Machine-learning estimates, not calculations

Formula; Functional; Remark; Work of separation W_sep [J m⁻²]
orthorhombic FeB(001) on top of cubic CoSi2(110); ML-estimated r2SCAN+rVV10; -; 3.6
hexagonal MoN(10-10) on top of orthorhombic CaZrO3(010); ML-estimated r2SCAN+rVV10; this method failed a lab check: work of separation; 2.63
R-3m CdCN2(01-12) on P2/c ScTaO4(010); ML-estimated r2SCAN+rVV10; -; 1
Fm-3m SrS(100) on Cmcm CaPtO3(011); ML-estimated r2SCAN+rVV10; -; 1.2
cubic Cu(100) on top of cubic V3Si(100); ML-estimated r2SCAN+rVV10; -; 3.55
hexagonal Be(10-10) on top of hexagonal YSi2(10-10); ML-estimated r2SCAN+rVV10; -; 2.08
hexagonal NdGa2(10-11) on top of rhombohedral PtCoO2(01-12); ML-estimated r2SCAN+rVV10; -; 2.63
tetragonal TiAlN2(001) [rock salt (100)] on top of tetragonal ZrO2(100); ML-estimated r2SCAN+rVV10; this method failed a lab check: work of separation; 2
monoclinic BiVO4(010) on top of hexagonal Li3As(0001); ML-estimated r2SCAN+rVV10; -; 1.05
P63/mcm Sc5Si3(0001) on Pm-3m ErMg(110); ML-estimated r2SCAN+rVV10; -; 2.25
hexagonal Ti2AlN(10-10) on top of hexagonal Er(0001); ML-estimated r2SCAN+rVV10; -; 2.29
tetragonal Mo5Si3(100) on top of tetragonal TiGa3(101); ML-estimated r2SCAN+rVV10; -; 3.66